# Machine-learning estimates (not simulated directly)

InGa7Fe4Sb4O28 [C2], (100) surface; ML-r²SCAN; surface energy: 1.19 J/m2
V [P63/mmc], Ir as a dilute alloying solute; ML-r²SCAN; heat of solution from its element: -1.93 eV
In5Ga2C3 [R-3m], indium vacancy (V_In) diffusion, path: the easiest; ML-r²SCAN on a learned potential's paths; migration barrier: 0.49 eV
MnIr (101)/orthorhombic InGaP2 (010) [wurtzite (10-10)] interface; ML-r²SCAN+rVV10 with HSE06 band edges (remark: this method failed a lab check); electron barrier: 0.72 eV
Al2MoO6 [P42/mnm], (100) facet, from the bulk band edges; ML-r²SCAN; ionization energy: 8.20 eV
amorphous germanium-silicon-sulfur (20 at.% Ge, 21 at.% Si and 59 at.% S); ML-r²SCAN+D3 (remark: a learned potential made the glass); predicted gap without tail states: 2.36 eV
amorphous SiO2/HfO2 stack with an oxide layer whose cations are 75% beryllium and 25% strontium; ML-r²SCAN (remark: a learned potential made the glass; this method failed a lab check; the HfO2 is largely crystalline); threshold shift: -0.315 V
La0.5Bi0.5Al0.25Sc0.75O3/LaScO3 on PbHfO3(001); an ML model of a dielectric-dependent hybrid with spin–orbit coupling (remark: this method failed a lab check); hole barrier from the first layer into the second: 0.61 eV